Machine-learning estimates, not calculations

CuAlS2(110) (I-42d)/Tl2O(0001) (R-3m) interface | ML-predicted r2SCAN+rVV10 | work of separation 0.34 J m⁻²
Pm-3m Ti3AlN(100) on Fm-3m Au(100) | ML-predicted r2SCAN+rVV10 | work of separation 3.81 J m⁻²
Pbam Y4C5(110) on Pnma BaSi2O5(100) | ML-predicted r2SCAN+rVV10 (remark: this method failed a lab check: work of separation) | work of separation 0.8 J m⁻²
Os(0001) (P6_3/mmc)/ScNi2(111) (Fd-3m) interface | ML-predicted r2SCAN+rVV10 | work of separation 5.26 J m⁻²
LiPb(11-20) (R-3m)/BaTe2(112) (I4/mcm) interface | ML-predicted r2SCAN+rVV10 (remark: this method failed a lab check: work of separation) | work of separation 0.61 J m⁻²
Nb(110) (Im-3m)/Ta2O5(111) (C2/c) interface | ML-predicted r2SCAN+rVV10 (remark: this method failed a lab check: work of separation) | work of separation 2.41 J m⁻²
BaTiO3(210) (P4mm)/Sr2Nb2O7(010) (Cmc2_1) interface | ML-predicted r2SCAN+rVV10 | work of separation 0.98 J m⁻²
NiSi(001) (Pnma)/TaNi3(100) (Pmmn) interface | ML-predicted r2SCAN+rVV10 | work of separation 4.13 J m⁻²
Mn2Au(103) (I4/mmm)/Ca(110) (Fm-3m) interface | ML-predicted r2SCAN+rVV10 | work of separation 1.82 J m⁻²
Im-3m Nb(110) on Cmce BaB2Se6(001) | ML-predicted r2SCAN+rVV10 (remark: this method failed a lab check: work of separation) | work of separation 2.69 J m⁻²
CuZn(110) in contact with SrSnO3(001) | ML-predicted r2SCAN+rVV10 (remark: this method failed a lab check: a work of adhesion's change between two substrates) | work of separation 1.31 J m⁻²
Ge(110) (Fd-3m)/ZnO(11-20) (P6_3mc) interface | ML-predicted r2SCAN+rVV10 | work of separation 1.55 J m⁻²
Mo3B2(100) (P4/mbm)/Ni3Se2(11-20) (R32) interface | ML-predicted r2SCAN+rVV10 | work of separation 4.9 J m⁻²
Fm-3m CoSi2(110) on Cmcm NiB(111) | ML-predicted r2SCAN+rVV10 | work of separation 3.39 J m⁻²
CoPt(100) (P4/mmm)/LaGa2(10-11) (P6/mmm) interface | ML-predicted r2SCAN+rVV10 | work of separation 3.42 J m⁻²
TmNiSb(100) (F-43m)/CdSe(100) (F-43m) interface | ML-predicted r2SCAN+rVV10 | work of separation 1.76 J m⁻²
Li(110) in contact with MgTiO3(10−14) | ML-predicted r2SCAN+rVV10 (remark: this method failed a lab check: a work of adhesion's change between two substrates) | work of separation 1.29 J m⁻²
NaI(110) (Fm-3m)/Cs2HgO2(001) (I4/mmm) interface | ML-predicted r2SCAN+rVV10 | work of separation 0.28 J m⁻²
HfMo2(100) (Fd-3m)/LaRh2(100) (Fd-3m) interface | ML-predicted r2SCAN+rVV10 | work of separation 5.3 J m⁻²
R-3m Sb(0001) on Pnma GeSe(001) | ML-predicted r2SCAN+rVV10 (remark: this method failed a lab check: work of separation) | work of separation 0.3 J m⁻²
TiH2(101) (I4/mmm)/VB(111) (Cmcm) interface | ML-predicted r2SCAN+rVV10 | work of separation 3.18 J m⁻²
Pm-3m ScPd3(110) on P63/mmc YSF(10-10) | ML-predicted r2SCAN+rVV10 (remark: this method failed a lab check: work of separation) | work of separation 1.24 J m⁻²
Zr(10-11) (P6_3/mmc)/ScS(100) (Fm-3m) interface | ML-predicted r2SCAN+rVV10 | work of separation 1.88 J m⁻²
Ce(001) on MoO2(010) (tugarinovite structure) | ML-predicted r2SCAN+rVV10 (remark: this method has passed no lab check, and failed one on pairs that react) | work of separation 3.23 J m⁻²